Surrogate-model predictions for real and hypothetical materials (not simulated directly):

Q: What does ML-r2SCAN with HSE06 band edges give for a substitutional Mg impurity at the Y site in KBaYSi$_2$O$_7$ [#14] (remark: further charges may be stable)?
A: The transition level above valence band (0/-1) is 1.71 eV.